a-Se₀.₅As₀.₃₆Ga₀.₁Ge₀.₀₄ | ML-r2SCAN+D3 (remark: a learned potential made the glass) | formation energy per atom -0.2 eV per atom
RbMnGaCl₄ (P2₁/m) | ML-r2SCAN+U+rVV10 | effective mass of a hole (m*_h) 2.4 m₀